Crystal; Symmetry; Method; 550 nm reflectance [%]
monoclinic Au7Al5; C2/m; ML-DFT-r2SCAN; 66.0